formula & symmetry & system & method & remark & result \\
\hline
RbBiTe$_2$ & R$\bar{3}$m, rhombohedral & Te$_{Bi}$, under the most favorable growth conditions for the defect & ML-r2SCAN+rVV10 with HSE06 band edges & further charges may be stable & formation energy with Fermi level in mid gap 1.06 eV \\
RbZn$_2$(HPO$_4$)(PO$_4$) & P$\bar{1}$, triclinic & Cu$_{Zn}$, under the most favorable growth conditions for the defect & ML-r2SCAN with HSE06 band edges & further charges may be stable & formation energy with Fermi level in mid gap 0.59 eV \\
SrHf$_2$O$_5$ & C2/m, monoclinic & V$_{Hf}$, under the most favorable growth conditions for the defect & ML-r2SCAN with HSE06 band edges & further charges may be stable & formation energy with Fermi level in mid gap 1.56 eV \\
CuInGeSe$_4$ & I$\bar{4}$, tetragonal & Sb$_{Ge}$, under the most favorable growth conditions for the defect & ML-r2SCAN+rVV10 with HSE06 band edges & further charges may be stable & formation energy with Fermi level in mid gap 1.01 eV \\
Na$_6$Sc$_2$CdCl$_{14}$ & P2$_1$/c, monoclinic & V$_{Cd}$, under the most favorable growth conditions for the defect & ML-r2SCAN with HSE06 band edges & further charges may be stable & formation energy with Fermi level in mid gap 1.05 eV \\
CdSnSbP & Cc, monoclinic & Al$_{Sn}$ & an ML model of the study of a defect (r2SCAN+rVV10, against HSE06's band edges) & further charges may be stable & defect's formation energy in mid-gap, under the growth that favours it 0.58 eV \\
Ga4As3P & P-43m & Pt on Ga's site & an ML model of the study of a defect (r2SCAN, against HSE06's band edges, with one trapped carrier's self-interaction removed) & further charges may be stable & defect's formation energy in mid-gap, under the growth that favours it 2.37 eV \\
HfS$_2$ (hafnium disulfide) & C2/c, monoclinic & H$_{i}$ & an ML model of the study of a defect (r2SCAN+rVV10, against HSE06's band edges) & further charges may be stable & defect's formation energy in mid-gap, under the growth that favours it 0.76 eV \\